Surrogate-model predictions

α-quartz SiO2, Mg_Si-Fe_i complex | ML-predicted HSE06 (remark: shallow levels aren't counted) | ε(+2/+1) above the valence band maximum: 0.57 eV
monoclinic HfO2, nearest-neighbor pair of substitutional F on the O sublattice and Cd in place of one Hf atom | surrogate HSE06 (remark: shallow levels aren't counted) | 0/-1 level, VBM-referenced: 0.88 eV
wurtzite AlN, O_N-C_i complex | ML-estimated HSE06 (remark: shallow levels aren't counted) | transition level above valence band (0/-1): 2.99 eV
bulk hexagonal BN, Be on the B sublattice next to a single K interstitial | ML-HSE06 (remark: shallow levels aren't counted) | transition level above valence band (+1/0): 0.11 eV
hexagonal La2O3 (space group P-3m1), nearest-neighbor pair of a missing La atom and Mo substituting for La | ML-predicted HSE06 (remark: shallow levels aren't counted) | E(-2/-3) − E_VBM: 4.27 eV
diamond cubic Si (space group Fd-3m), defect pair of the Cu interstitial and the vanadium interstitial | estimated DFT-HSE06 (remark: shallow levels aren't counted) | transition level above valence band (+1/0): 0.69 eV
HfZrO4 (space group Pc), Re_Zr-Si_Hf complex, an ordered alloy | ML-HSE06 (remark: shallow levels aren't counted) | thermodynamic +4/+3 level above the valence band: 0.39 eV
periclase (MgO), Y_Mg-Y_Mg complex | ML-HSE06 (remark: shallow levels aren't counted) | 0/-1 charge-state transition energy above the VBM: 6.41 eV
4H-SiC, In_Si-Sc_Si complex | ML-predicted HSE06 (remark: shallow levels aren't counted) | transition level for 0/-1 relative to the VBM: 0.44 eV
alpha-quartz GeO2 (space group P3121), P on the Ge sublattice adjacent to a single S atom replacing O | ML-HSE06 (remark: shallow levels aren't counted) | transition level above valence band (+3/+1): 0.73 eV
wurtzite BeO, Re replacing a Be atom beside B in place of one Be atom | ML-HSE06 (remark: shallow levels aren't counted) | +1/0 level, VBM-referenced: 6.21 eV
HfSiO4 (space group I41/amd), nearest-neighbour configuration of one Sn atom in place of a host Hf atom and C occupying one Si site | surrogate HSE06 (remark: shallow levels aren't counted) | (+1/0) level measured from the valence band maximum: 0.88 eV
wurtzite ZnO, nearest-neighbour pair of N substituting for O and interstitial N | ML-estimated HSE06 (remark: shallow levels aren't counted) | transition level for 0/-1 relative to the VBM: 2.49 eV
cubic Sc2O3 (space group Ia-3), nearest-neighbour configuration of Lu at a site normally held by Sc and substitutional Ge on the Sc site | estimated HSE06 (remark: shallow levels aren't counted) | position of the -1/-3 level above the VBM: 5.45 eV
θ-Al2O3 (space group C2/m), Lu_Al substitution paired with an extra, interstitial Ni atom | estimated HSE06 (remark: shallow levels aren't counted) | position of the +3/+2 level above the VBM: 0.2 eV
wurtzite GaN, Mo on Ga's site next to a vacancy of N | ML-predicted HSE06 (remark: shallow levels aren't counted) | +4/+3 charge-state transition energy above the VBM: 0.24 eV
zinc-blende ZnSe (space group F-43m), Fe_Zn-P_Se pair | ML-estimated HSE06 (remark: shallow levels aren't counted) | energy of the +1/0 transition above the valence band top: 0.19 eV
zinc-blende GaAs, nearest-neighbor pair of a Ni atom occupying a Ga site and Ga at an As site | surrogate HSE06 (remark: shallow levels aren't counted) | -1/-2 charge-state transition energy above the VBM: 0.98 eV
cubic Y2O3 (space group Ia-3), interstitial F atom adjacent to one Be atom in an interstitial position | estimated HSE06 (remark: shallow levels aren't counted) | ε(+2/+1) − E_V: 0.48 eV
tetragonal SrTiO3, Hf on Sr's site next to interstitial Be | estimated HSE06 (remark: shallow levels aren't counted) | +4/+2 ionization level above the VBM: 3.23 eV
zinc-blende GaP, Fe substituting for Ga beside C replacing a P atom | ML-HSE06 (remark: shallow levels aren't counted) | transition level above valence band (0/-1): 0.15 eV
2H-WSe2, B on the W sublattice in the first coordination shell of Re on the W sublattice | ML-predicted HSE06 (remark: shallow levels aren't counted) | 0/-1 level, VBM-referenced: 0.25 eV
C (space group Fd-3m), interstitial Fe next to interstitial Na | estimated HSE06 (remark: shallow levels aren't counted) | ε(0/-1) − E_V: 4.99 eV
rutile SnO2 (space group P42/mnm), B substituting for Sn paired with one Mg atom in place of a host Sn atom at nearest-neighbour distance | surrogate HSE06 (remark: shallow levels aren't counted) | +1/0 level relative to the VBM: 0.6 eV
monoclinic ZrO2, N in place of one O atom beside Ba in place of one Zr atom | ML-estimated HSE06 (remark: shallow levels aren't counted) | ε(0/-1) above the valence band maximum: 2.24 eV
molybdenite (MoS2) (space group P63/mmc), nearest-neighbor pair of Zn substituting for Mo and W on the Mo site | surrogate HSE06 (remark: shallow levels aren't counted) | transition level above valence band (-2/-3): 1.13 eV
zinc-blende InP, B on In's site next to Cu on In's site | surrogate HSE06 (remark: shallow levels aren't counted) | -1/-2 charge-state transition energy above the VBM: 0.58 eV
β-Ga2O3, Mn at a Ga site next to the O vacancy | ML-HSE06 (remark: shallow levels aren't counted) | ε(+1/-1) above the valence band maximum: 3.24 eV